Within ML-r2SCAN meta-GGA, Y2Zn3Ga3AgSb [Amm2] is found to have a plasmonic quality −ε1/ε2 at 633 nm of 0.2. triclinic CuCd2(PO4)2 [P-1, triclinic] was studied in ML-r2SCAN+U, where its distance to the next valence band of its spin equals 0.40 eV.